Calculated results with some random noise added

approximate HSE06 gives the Ge_Al-S_N pair in wurtzite AlN a binding energy with pair and constituents neutral of 2.1 eV.
approximate HSE06 gives the nearest-neighbour pair of a single N atom replacing Si and substitutional Ge on the Si site in silicon a (+1/0) level measured from the valence band maximum of 0.08 eV.
approximate HSE06 predicts that a complex of substitutional boron on the carbon sublattice and a V_C vacancy in 4H-SiC (P63mc) has a fixed-charge binding energy (q = 0) of 0.76 eV.
approximate HSE06 predicts that the Nb_Zr-Y_Zr pair in monoclinic ZrO2 (P21/c) has a binding energy of the neutral pair of 3.95 eV.
approximate HSE06 predicts that the Al monovacancy and the H interstitial side by side in α-Al2O3 (R-3c) (remark: the host may rearrange around v_Al–H_i(+1); v_Al can rearrange into a lower defect) has a binding energy (positive if they attract) (v_Al(0) + H_i(+1) → v_Al–H_i(+1)) of 2.13 eV.
approximate r2SCAN predicts that Na in interstitial configuration in the +1 charge state in HfZrO4 (ordered ferroelectric) has a migration barrier (along [1 0 0]) of 2.38 eV.
approximate HSE06 gives the Si-on-Hf substitution next to Ta at a site normally held by Hf in monoclinic HfO2 (P21/c) a 0/-1 level below the conduction band minimum of 1.01 eV.
approximate HSE06 predicts that the nearest-neighbour pair of an extra Ga atom between lattice sites and Zn on the Ga sublattice in wurtzite GaN (remark: Zn_Ga–Ga_i(+2) has rearranged away from the named sites) has a binding energy (positive if they attract) (Zn_Ga(-1) + Ga_i(+3) → Zn_Ga–Ga_i(+2)) of 3.23 eV.
approximate HSE06 gives Zr substituting for Y as a nearest neighbour of the Y vacancy in cubic Y2O3 (Ia-3) (remark: the host may rearrange around Zr_Y–v_Y(+1)) a binding energy (positive if they attract) (Zr_Y(+1) + v_Y(0) → Zr_Y–v_Y(+1)) of 0.14 eV.
approximate HSE06 predicts that the Al_Si-Si_Hf complex in hafnon, HfSiO4 (remark: Al_Si–Si_Hf(+1) can rearrange into a lower defect; Al_Si–Si_Hf can rearrange into a lower defect; the host may rearrange around Al_Si–Si_Hf(+1); the host may rearrange around Al_Si–Si_Hf(+2)) has a +2/+1 charge-state transition energy above the VBM of -0.04 eV.
approximate HSE06 predicts that the nearest-neighbour pair of the Ga interstitial and Al substituting for Ga in β-Ga2O3 has a binding energy (positive if they attract) (Fermi level at mid-gap) of -0.1 eV.
approximate HSE06 predicts that N on the O sublattice and the Si_La substitutional defect side by side in hexagonal La2O3 has a 0/-2 ionization level above the VBM of 5.03 eV.
approximate HSE06 predicts that a complex of aluminum substituting for scandium and a N_O substitution in bixbyite Sc2O3 has a binding energy with the Fermi level at the conduction band's bottom of 0.16 eV.
approximate HSE06 gives a complex of strontium at a lanthanum site and strontium substituting for lanthanum in rhombohedral LaAlO3 (R-3c) a complex binding energy for total charge 0 of 0.23 eV.
approximate HSE06 gives a V_As vacancy beside Te substituting for As in zinc-blende AlAs (remark: Te_As–v_As can rearrange into a lower defect) a Fermi-level-dependent binding energy at the valence band's top of -1.05 eV.
approximate HSE06 predicts that Y migration by the vacancy mechanism in InP (F-43m) (zinc-blende, on In's site, paired with a vacancy of In, charge -3) has a rate-limiting migration barrier (in all three dimensions) of 1.9 eV.